Predictions of a model fitted to DFT for known or invented materials:

[ML-DFT-r2SCAN] lanthanum ferrite [C2/m, monoclinic], v_La (q = 0) center, La-rich conditions: formation enthalpy = 11.4 eV
[ML-DFT-PBEsol] Ti3MnAl6Co12Ge2 [P4/mmm, tetragonal], (001) facet: vacuum work function = 4.5 eV
[ML-DFT-r2SCAN] MnPtSi2 [P2_1/m, monoclinic], (011) facet: surface energy γ = 1.4 J m-2
[ML-r²SCAN+rVV10] Tl (0001)/rutile-type GeO2 (100) interface (remark: this method failed a lab check): W_sep = 0.5 J m-2
[ML-r²SCAN+rVV10] NbAs (001)/BaHCl (001) (remark: this method failed a lab check): W_sep = 0.9 J m-2
[ML-r²SCAN+U] BaNiGePO8 [P-1, triclinic]: m_e* = 7 m_e
[ML-DFT-r2SCAN] Sm2MgNi2 [P3m1, trigonal]: rigidity modulus = 22 GPa
[ML-DFT-HSE06] nickel niobate [P2_1/c, monoclinic]: high-frequency dielectric constant ε_∞ = 5.2
[ML-r²SCAN+rVV10 with HSE06 band edges] Ag2CdS2 [P2_1/c, monoclinic], v_S center, Δμ at the growth limit of lowest defect ΔH_f (remark: further charges may be stable): ΔH_f (E_F = E_VBM + E_g/2) = 1.3 eV
[ML-r²SCAN+rVV10] monolayer phosphorene on Mo(110): energy per unit area to separate the interface into unrelaxed slabs = 4.8 J m-2
[ML-r²SCAN with HSE06 band edges] BAs (110) contacted by Ti2Ga (remark: this method failed a lab check): barrier height Φ_Bn = 1.3 eV
[ML-r²SCAN+U] CaCd4O5 [Imma, orthorhombic]: bulk modulus B = 138 GPa
[ML-r²SCAN+rVV10] MnTe (0001)/IrF3 (0001) (remark: this method failed a lab check): W_sep = 2.1 J m-2
[ML-DFT-r2SCAN] magnesium [P6_3/mmc, hexagonal], dilute Y dopant: dissolution energy from the elemental solute = 0.1 eV
[ML-r²SCAN with HSE06 band edges] LiGdSe2 [R-3m], antisite Se on the Gd sublattice (remark: further charges may be stable): charge-state transition level (+/0) referenced to the VBM = 0.9 eV
[ML-r²SCAN+rVV10] a-ZrO0.98N0.68 (remark: a learned potential made the glass): mass density = 5.6 g/cm^3
[ML-DFT-PBEsol] FrAg3 [R32, rhombohedral]: bulk resistivity at room temperature = 20 micro-ohm cm
[ML-DFT-r2SCAN] Al2Cu4Ni8Ge [I4/m, tetragonal]: bulk modulus B = 190 GPa
[ML-RPBE] Ti2Ga5Fe5Sn4 [C2/m, monoclinic], (010) facet: ΔE_H (RPBE) = -0.4 eV
[an ML model of a learned potential] a-Si0.43Mg0.24La0.22Ti0.11O0.99N0.44: mass density = 3.9 g/cm^3
[ML-r²SCAN+rVV10] CaCu2SnO4 [C2/m, monoclinic], (130) facet: ionization energy = 4.5 eV
[ML-DFT-r2SCAN] Li2Ta6Cd3AgOs8 [I41/amd]: formation energy from the elements = -0.3 eV atom⁻¹
[ML-DFT-r2SCAN] ordered In0.6Ga0.4 [P4/mbm, tetragonal], Ga_In + In_Ga antisite pair, charge: 0: formation energy of a close antisite pair = 0.3 eV
[ML-DFT-r2SCAN] Zr3Ti2Te3 [C2/c, monoclinic]: rigidity modulus = 38 GPa